- amorphous Ge0.8Si0.12Ba0.08O1.35N0.38: ML-r²SCAN+rVV10 (remark: a learned potential made the glass) Young's modulus (Y) 70 GPa
- amorphous In2O3-ZnO-Ga2O3 (molar ratio 39.1:43.8:17.2): ML-r²SCAN+rVV10 (remark: a learned potential made the glass) Young's modulus (Y) 105 GPa
- amorphous Sb49Ge9Se42: ML-r²SCAN+rVV10 (remark: a learned potential made the glass) Young's modulus (Y) 24.2 GPa
- amorphous Sc22C62H16 (at.%, 2.374 g/cm3): ML-r²SCAN+rVV10 (remark: a learned potential made the glass) Young's modulus (Y) 204 GPa
- amorphous Fe51P30B19: ML-DFT-r2SCAN (remark: a learned potential made the glass; the modulus is about 15% above a fully relaxed glass's) Young's modulus (Y) 165 GPa
- amorphous Si57Co43 at 2.351 g/cm³: ML-r²SCAN+rVV10 (remark: a learned potential made the glass) Young's modulus (Y) 176 GPa
- amorphous ZnO–SiO2–HfO2 (60 mol% ZnO, 24 mol% SiO2, 16 mol% HfO2): ML-r²SCAN+rVV10 (remark: a learned potential made the glass) Young's modulus (Y) 94 GPa
- amorphous TiO2–SiO2–Bi2O3–Nb2O5 (82.7 mol% TiO2, 12.6 mol% SiO2, 3.7 mol% Bi2O3, 1 mol% Nb2O5): ML-r²SCAN+rVV10 (remark: a learned potential made the glass) Young's modulus (Y) 106 GPa